Estimates, from a fitted model

For each compound: ML-estimated Young's modulus [GPa]; ML-estimated coefficient of linear thermal expansion [10⁻⁶/K]; ML-estimated volume modulus [gigapascals]
Y<sub>2</sub>CoGe<sub>2</sub> is 150 12.3 96
orthorhombic Cr<sub>4</sub>O<sub>3</sub> [Pnnm] is 190 10.2 146
Hf<sub>2</sub>V<sub>3</sub>C<sub>4</sub>N is 400 7.7 249
RuB<sub>0.6</sub>Si<sub>1.4</sub> is 300 7.8 215
Ti<sub>0.38</sub>Ta<sub>0.53</sub>Nb<sub>0.0054</sub>V<sub>0.0846</sub>C is 511 7.3 291
BaEu6H2O11 is 130 10.7 112
Ta<sub>0.54</sub>Zr<sub>0.46</sub>C is 500 7.2 281
ZrTiAlO is 220 9.4 149